Estimates for ideal, clean interfaces

ThN(100) [Fm-3m] deposited on MoN(10-10) [P63mc]
functional: ML-estimated r2SCAN+rVV10
interfacial work of separation: 3.05 J/m2

LaRu2(110) [Fd-3m] deposited on ScSi(010) [Cmcm]
functional: ML-estimated r2SCAN+rVV10
interfacial work of separation: 3.17 J/m2

Ni3Sn4(100) [C2/m] deposited on Mo2GaC(0001) [P63/mmc]
functional: ML-estimated r2SCAN+rVV10
interfacial work of separation: 3.79 J/m2

WSi2(101) [I4/mmm] deposited on Co2B(101) [I4/mcm]
functional: ML-estimated r2SCAN+rVV10
interfacial work of separation: 4.02 J/m2

MoP(10-11) [P-6m2] deposited on PdCoO2(01-12) [R-3m]
functional: ML-estimated r2SCAN+rVV10
interfacial work of separation: 2.53 J/m2

Sr-terminated SrZrO3(101) with a Cr(110) overlayer
functional: ML-estimated r2SCAN+rVV10
remark: this method failed a lab check: a work of adhesion's change between two substrates
interfacial work of separation: 1.56 J/m2

LaAsTe(001) [Pnma] deposited on RbTmO2(10-11) [R-3m]
functional: ML-estimated r2SCAN+rVV10
interfacial work of separation: 0.59 J/m2

Ba3GeO(010) [Pnma] deposited on LiBr(100) [Fm-3m]
functional: ML-estimated r2SCAN+rVV10
interfacial work of separation: 0.64 J/m2

PtSi(100) [Pnma] deposited on NbGa3(101) [I4/mmm]
functional: ML-estimated r2SCAN+rVV10
interfacial work of separation: 3.14 J/m2

Rh(100) [Fm-3m] deposited on SrRuO3(100) [Pnma]
functional: ML-estimated r2SCAN+rVV10
interfacial work of separation: 2.46 J/m2

Pd-terminated PdCoO2(0001) with a Pb(111) overlayer
functional: ML-estimated r2SCAN+rVV10
remark: this method has passed no lab check, and failed one on pairs that react
interfacial work of separation: 3.32 J/m2

Fm-3m Rh(100) on Pm-3m Ca3PN(110)
functional: ML-estimated r2SCAN+rVV10
remark: this method failed a lab check: work of separation
interfacial work of separation: 1.55 J/m2